Estimates, from a fitted model

Columns: ML-estimated shear modulus [GPa]; ML-estimated formation enthalpy [eV/atom]; ML-estimated compression modulus [GPa]
CsYb3Gd3F19 | 32.0 -4.17 62
Cr0.9Fe0.1 | 110 0.07 180
TaCr2PO8 | 88 -2.62 140
AlBF | 57 -1.57 79
Mg2SrGa3As5 | 34.2 -0.65 56
Hf3GeSi2 | 93 -0.84 150
TlH3 | 9.9 0.32 19
SrNi2Ga9 | 38.8 -0.36 79
VAlAu2 | 35.9 -0.24 150
Mg0.9Zr0.1 | 26.7 -0.05 43
Ba2AlP2 | 23.2 -1.13 42
BeTiPt2Sb2 | 55 -0.71 130
LaNbV | 20.6 0.06 70
NbSeTi | 53 -0.83 80
LuF2 | 38.7 -3.63 90
hexagonal LaAlPd4 (P6/mmm, #191) | 47.3 -0.85 130